The following values are all machine-learning estimates of the named functional's results, rather than calculations or measurements. Some random noise has been added.

Next is a single Pd interstitial in the interfacial region of Y/SiGe(001) (remark: an idealized interface), where ML-r2SCAN puts the dopant segregation energy (positive if the dopant prefers the semiconductor interior to every interface site) at -2.2 eV.
The ML-HSE06 result for the neutral complex binding energy of H at an interstitial site and the Mn interstitial on neighbouring sites in bulk hexagonal BN is about 2.77 eV.
Within the ML-r2SCAN approximation, the segregation energy (best interface site versus semiconductor bulk, negative values favour pile-up) for N on the Si sublattice at the interface that Si(111) forms with Sn (remark: an idealized interface) takes the value about -1.83 eV.
If ML-HSE06 is used for one Ru atom in an interstitial position as a nearest neighbour of one N atom in an interstitial position in Al2O3 (C2/m), the resulting neutral binding energy (referenced to the two isolated neutral defects, positive if pairing is favoured) is 5.0 eV.
As for the Zn/Si(111) interface with an extra Sc atom between lattice sites (remark: an idealized interface), the bulk-to-interface transfer energy (dopant energy at the best interface site minus that in the semiconductor) with ML-r2SCAN comes out at -2.55 eV.
